Surrogate-model predictions

Calculations on Os (0001) on PbWO₄ (001) with surrogate r2SCAN+rVV10 (remark: this method failed a lab check: a work of adhesion's change between two substrates) yield a W_sep of 1.11 J m⁻².
Calculations on a cubic LaNi₂ (110)/cubic ScPt (110) junction with surrogate r2SCAN+rVV10 yield a W_sep of 2.57 J m⁻².
Calculations on a B2 TiTc (100)/orthorhombic Ca₂Sn (001) junction with surrogate r2SCAN+rVV10 (remark: this method failed a lab check: work of separation) yield a W_sep of 2.37 J m⁻².
With surrogate r2SCAN+rVV10, we obtain for Pnma Ir3Si4(100) on Cmcm ScGe2(001) a W_sep of 2.55 J m⁻².
With surrogate r2SCAN+rVV10, we obtain for C2/c SrSiO3(11-1) on P42/nmc HfO2(001) a W_sep of 1.09 J m⁻².
With surrogate r2SCAN+rVV10, we obtain for a tetragonal Ba₃In₂O₆ (001)/tetragonal GeO₂ (110) junction a W_sep of 0.67 J m⁻².
With surrogate r2SCAN+rVV10, we obtain for a tetragonal TiAlN₂ (001) [rock salt (100)]/tetragonal Ti₄O₅ (001) junction a W_sep of 1.93 J m⁻².
Calculations on a hexagonal Ta₂GaC (0001)/orthorhombic YSi (111) junction with surrogate r2SCAN+rVV10 yield a W_sep of 3.4 J m⁻².
With surrogate r2SCAN+rVV10, we obtain for a cubic LaZn (110)/hexagonal C (0001) junction a W_sep of 0.87 J m⁻².
Calculations on a L12 VRh₃ (100)/cubic TaIr₃ (100) junction with surrogate r2SCAN+rVV10 yield a W_sep of 7.12 J m⁻².
With surrogate r2SCAN+rVV10, we obtain for I41/amd Sn(101) on P-3m1 Er2O2Se(0001) (remark: this method failed a lab check: work of separation) a W_sep of 0.73 J m⁻².
Calculations on a hexagonal Pd₂Si (11-21)/monoclinic ZnV₂O₆ (201) junction with surrogate r2SCAN+rVV10 (remark: this method failed a lab check: work of separation) yield a W_sep of 1.02 J m⁻².
With surrogate r2SCAN+rVV10, we obtain for a rhombohedral Y₂C (0001)/cubic SrTe (100) junction (remark: this method failed a lab check: work of separation) a W_sep of 0.79 J m⁻².
Calculations on P4/nmm Ta2Se(001) on Cmc21 Bi2GeO5(100) with surrogate r2SCAN+rVV10 (remark: this method failed a lab check: work of separation) yield a W_sep of 0.33 J m⁻².
With surrogate r2SCAN+rVV10, we obtain for a cubic K₂Se (111)/trigonal SnS₂ (0001) junction a W_sep of 0.27 J m⁻².
With surrogate r2SCAN+rVV10, we obtain for P63/mcm Zr5Ge3(10-10) on P63/mmc MoS2(0001) (remark: this method failed a lab check: work of separation) a W_sep of 1.91 J m⁻².